| compound | space group | functional | plasma frequency ω_p [eV] |
|---|---|---|---|
| orthorhombic Co2Ir3Al | Pmm2 | ML-r²SCAN | 4.51 |
| tetragonal KCu3AuTe2 | P4/nmm | ML-r²SCAN | 3.24 |
| cubic CaMn4P12 | Im-3 | ML-r²SCAN | 1.70 |
| orthorhombic LaPt5Ge3 | Cmcm | ML-r²SCAN | 2.95 |
| MgCuAu14 | P4/mmm | ML-r²SCAN | 7.36 |
| tetragonal Pt2NiIr2CuZn2 | P-4m2 | ML-r²SCAN | 4.56 |
| Zr5VRu6 | Immm | ML-r²SCAN | 3.65 |
| RuZn3 | Pm-3m | ML-r²SCAN | 5.09 |
| trigonal Sc3Ta5TlBiB16 | P3m1 | ML-r²SCAN | 3.55 |
| rhombohedral Er2Lu17 | R-3m | ML-r²SCAN | 2.04 |
| Ba2Mg6Ir3 | P-62m | ML-r²SCAN | 2.95 |
| rhombohedral La4Pd2Sn | R-3m | ML-r²SCAN | 2.39 |
| Ta2NbRh3 | Pmma | ML-r²SCAN | 5.14 |
| orthorhombic La2Mg4NiRu | Amm2 | ML-r²SCAN | 2.86 |
| Cs9V3In24As12P3S4 | R-3m | ML-r²SCAN | 0.83 |
| cubic Sr5La5MgCu | Pm-3m | ML-r²SCAN | 2.16 |
| TaGa8Sn16Ru7 | P4/mmm | ML-r²SCAN | 2.33 |
| triclinic Ca2CoRhO6 | P-1 | ML-r²SCAN | 1.44 |
| Sr2Cu2Ga | C2/m | ML-r²SCAN | 2.97 |
| tetragonal Pd9AgBi2 | P4/mmm | ML-r²SCAN | 2.67 |
| rhombohedral GaTi3N4 | R-3m | ML-r²SCAN+rVV10 | 4.45 |
| tetragonal CaTa2Ru3 | P4/mmm | ML-r²SCAN | 2.95 |
| Y2Rh5Sb2 | P63/mmc | ML-r²SCAN | 2.84 |
| monoclinic In3Te2S2 | C2/m | ML-r²SCAN+rVV10 | 3.25 |
| CaNb6Cu2Bi2B | C2/m | ML-r²SCAN+rVV10 | 2.69 |
| ZrPd6Te | P4/mmm | ML-r²SCAN | 3.55 |
| hexagonal Y6Zr6Te4PdRu | P-62m | ML-r²SCAN | 2.48 |
| monoclinic Ca4SrAu4 | C2/m | ML-r²SCAN | 3.38 |
| Zr6Ga2CoCu | R-3m | ML-r²SCAN | 2.38 |
| HfIr5Pt6 | Cmmm | ML-r²SCAN | 5.02 |
| cubic Nb12GaGe3 | Fm-3 | ML-r²SCAN | 3.26 |
| tetragonal TmNi4P2 | P42/mnm | ML-r²SCAN | 2.93 |